Approximate values: calculated results with some random noise added.

Approximate DFT (r2SCAN) puts the E_seg at the most stable site for Au-doped Co at 550 K at about -1.2 eV.
The predicted E_seg relative to the bulk for the boron dopant replacing silicon at film site 2, next to 4 Ti and 4 Si atoms, in sample 3 of an amorphous Ti0.50Si0.50 contact to silicon, using approximate r²SCAN (Ansatz, unrelaxed), is about -0.9 eV.
We report the approximate hybrid DFT (HSE06) complex binding energy (neutral pair from neutral constituents, isolated defects minus complex) for a P–O defect pair (P_Si–O_i) in β-silicon nitride (P6_3/m, no. 176) as about 3.5 eV.
In approximate hybrid DFT (HSE06), the complex binding energy ((B_Si-H_i)′′ formed from B_Si′ + H_i′, isolated defects minus complex) associated with a B–H defect pair (B_Si–H_i) in low quartz (silica) (remark: B_Si–H_i(-2) is lower with its parts further apart; the host may rearrange around B_Si–H_i(-2)) is about -0.96 eV.
Approximate dielectric-dependent hybrid + spin-orbit coupling predicts the barrier height for electrons going from the first layer to the second layer for the interface of SrGeO3 with LaAlxGa1−xO3 (x = 0.25), pseudomorphic on SrGeO3(001) (remark: this method failed a lab check: barrier for electrons) to be about 3.16 eV.
In approximate DFT (r2SCAN), the charge-state transition level (+/0) referenced to the VBM associated with Al on Hf's site next to La on Hf's site in monoclinic HfO2 (P21/c) (remark: the host may rearrange around Al_Hf–La_Hf(+1); a lower state of Al_Hf–La_Hf(+1) may be missing; the host may rearrange around Al_Hf–La_Hf(0)) is 0.0 eV.
Next is MoSi2 on Ga2AsP(001) (remark: this method failed a lab check: a barrier's change between two contacts on one III–V crystal; this method failed a lab check: a barrier's change between two nitrides or other such compounds on Si or Ge), where approximate r²SCAN with HSE06 band edges puts the ΦBn at 1.3 eV.
In approximate HSE06 + spin-orbit coupling, the barrier height for electrons going from the first layer to the second layer associated with the interface of InxAl1−xP (x = 0.25) with AlxGa1−xP (x = 0.3125), pseudomorphic on Al0.9375Ga0.0625P(001) is about 0.15 eV.
